Machine-learning estimates, not calculations

P6/mmm ZrB2(0001) on F-43m GaN(111)A by surrogate r2SCAN+rVV10 (remark: this method failed a lab check: work of separation) → work of separation 5.38 J/m^2
P4/mcc TaTe4(100) on F-43m CdTe(100) by surrogate r2SCAN+rVV10 (remark: this method failed a lab check: work of separation) → work of separation 0.35 J/m^2
orthorhombic AlGaN2(010) [wurtzite (10-10)] on a rhombohedral LiCoO2(10-14) substrate by surrogate r2SCAN+rVV10 → work of separation 1.27 J/m^2
WC(10-11) [P-6m2]/DyCl<sub>3</sub>(010) [Cmcm] interface by surrogate r2SCAN+rVV10 (remark: this method failed a lab check: work of separation) → work of separation 0.89 J/m^2